| formula | space group | method | remark | result |
|---|---|---|---|---|
| AlSiTe3 | P-31m | ML-r2SCAN+rVV10 | - | mh* 0.59 m_0 |
| Lu2SnC | R-3m | ML-r2SCAN | - | bulk modulus B 93 GPa |
| BaTe2(112) [I4/mcm] covered by BN(0001) [P63/mmc], coincidence cell 2 | - | ML-r2SCAN+rVV10 | this method failed a lab check | work of separation W_sep 0.30 J m⁻² |
| NaFr3Nb4O9(VO4)2 | Ama2 | ML-r2SCAN | - | electron effective mass m* 1.21 m_0 |
| Ra3Mg2Cu3F16 | P2221 | ML-r2SCAN | without LO-TO splitting | top zone-centre optical mode 569 cm^-1 |
| Hf2Ga on top of GaP(001) | - | ML-r2SCAN with HSE06 band edges | this method failed a lab check | electron barrier height 1.02 eV |
| Ti3Fe on amorphous ZrO2 | - | ML-r2SCAN | a learned potential made the glass; this method failed a lab check | effective work function (EWF) 3.73 eV |
| BeB2O4 | Pna21 | ML-r2SCAN | - | bulk modulus B 223 GPa |